Approximate values: calculated results with some random noise added.

The predicted n-SBH change for B for Si in plane 3 (site 1, with 4 Si as neighbours) at a contact of amorphous Ni0.50Si0.50 on Si, sample 1, using approximate HSE06 (Ansatz, unrelaxed), is about 0.4 eV.
Based on approximate HSE06+SOC, the n-SBH change for the B-doped a-Ti<sub>0.62</sub>(Si,Ge)0.38/Si<sub>0.5</sub>Ge<sub>0.5</sub> contact (sample 1, dopant on Ge site 3 in plane 2, with 2 Ge and 2 Si neighbors) is estimated at about 0.5 eV.
The approximate HSE06+SOC data give the n-SBH change for Si<sub>0.5</sub>Ge<sub>0.5</sub> contacted by an amorphous Ti<sub>0.50</sub>(Si,Ge)0.50 film incorporating antimony on silicon site 4 (adjacent to 5 Ti, 1 Ge and 1 Si, sample 3) as 0.18 eV.
The n-SBH change for the Ga-doped a-Ti<sub>0.50</sub>Si<sub>0.50</sub>/Si contact (sample 2, dopant on Si site 1 in plane 3, with 4 Si neighbors), according to approximate r²SCAN (VASP, relaxed), is about 0.34 eV.
The n-SBH change obtained with approximate r²SCAN (VASP, relaxed, spin orbit: False) for In substituting for Si in atomic layer 2 of the interface between amorphous Ti<sub>0.50</sub>Si<sub>0.50</sub> and Si (site 4, coordinated by 1 Ti and 4 Si, sample 7) is about 0.17 eV.
In the approximate r²SCAN (VASP, relaxed, force limit: 0.01) description of the P-doped a-Ti<sub>0.33</sub>(Si,Ge)0.67/Si<sub>0.5</sub>Ge<sub>0.5</sub> interface (sample 4, dopant on Si site 3 in layer 1, coordination 2 Ti + 2 Ge + 2 Si), the n-SBH change is -0.14 eV.
For Al substituting for Si in atomic layer 1 of the interface between amorphous Ti<sub>0.50</sub>Si<sub>0.50</sub> and Si (site 1, coordinated by 1 Ti and 4 Si, sample 23), the approximate HSE06 (VASP, unrelaxed, k points: 2) n-SBH change is 0.30 eV.
Here the n-SBH change for the Ge-site As impurity in the amorphous overlayer of Ti<sub>0.62</sub>(Si,Ge)0.38/Si<sub>0.5</sub>Ge<sub>0.5</sub> contact sample #1 (site #4, neighbors Ti ×4, Ge ×1, Si ×2) is given by approximate r²SCAN (VASP, unrelaxed) as about 0.00 eV.
Note that the approximate r²SCAN (VASP, relaxed) n-SBH change for S for Ge in plane 2 (site 3, with 1 Ti and 4 Ge as neighbours) at a contact of amorphous Ti0.50Ge0.50 on Ge, sample 2 is -0.3 eV.
The approximate r²SCAN (Ansatz, unrelaxed) prediction for the n-SBH change of the Sb-doped a-Ti<sub>0.62</sub>(Si,Ge)0.38/Si<sub>0.5</sub>Ge<sub>0.5</sub> interface (sample 2, dopant on Si site 3 in layer 2, coordination 1 Ti + 2 Ge + 2 Si) is -0.4 eV.
Approximate HSE06+SOC | the Al-doped a-Co<sub>0.50</sub>Si<sub>0.50</sub>/Si contact (sample 1, dopant on Si site 1 in plane 4, with 4 Si neighbors) | n-SBH change | 0.3 eV
Within the approximate HSE06+SOC approximation, the n-SBH change for B for Si in plane 5 (site 1, with 4 Si as neighbours) at a contact of amorphous Ti0.50Si0.50 on Si, sample 5 takes the value about 0.87 eV.
This section concerns the boron interstitial at site 2 (1 Ti and 2 Si neighbours) in an amorphous Ti<sub>0.50</sub>Si<sub>0.50</sub> contact layer on silicon (sample 4), whose n-SBH change in approximate r²SCAN (VASP, relaxed) is about 0.13 eV.
For reference, the approximate r²SCAN (VASP, unrelaxed) n-SBH change for the antimony interstitial at site 2 (4 Zr and 5 Si neighbours) in an amorphous Zr<sub>0.50</sub>Si<sub>0.50</sub> contact layer on silicon (sample 2) is about -0.2 eV.
Using approximate r²SCAN (VASP, relaxed, k points: 6), we find that the n-SBH change for the Ga-doped a-Ti<sub>0.50</sub>(Si,Ge)0.50/Si<sub>0.5</sub>Ge<sub>0.5</sub> contact (sample 4, dopant on Ge site 3 in plane 5, with 1 Ge and 3 Si neighbors) is 0.71 eV.
